# Properties predicted by machine learning (not calculations)

amorphous Se58Bi42 oxide / ML-r2SCAN+rVV10 (remark: a learned potential made the glass) / formation energy -1.24 eV/atom
Pt3Sn(111)–single-layer HfSe2 interface / ML-r2SCAN+rVV10 with HSE06 band edges (remark: this method failed a lab check) / electron barrier 0.32 eV